{"compound": "BrSbSe2", "space_group": "No. 62", "system": "(102) surface, from the bulk band edges", "method": "ML-r2SCAN+rVV10", "ionization potential (IP) [eV]": 5.9}
{"compound": "In0.5625Ga0.4375As/ZnSe on InP(001)", "method": "ML-HSE06 + spin-orbit coupling", "remark": "this method failed a lab check", "valence-band edge of In0.5625Ga0.4375As above that of ZnSe [eV]": 0.7}
{"compound": "Al8Cr3O15", "space_group": "P2/m", "system": "O migration by the vacancy mechanism, charge: -2, path: the easiest", "method": "ML-r2SCAN+U on a learned potential's paths", "migration barrier [eV]": 1.3}
{"compound": "RhInSi", "space_group": "No. 62", "system": "(112) surface", "method": "ML-r²SCAN", "electron work function [eV]": 4.5}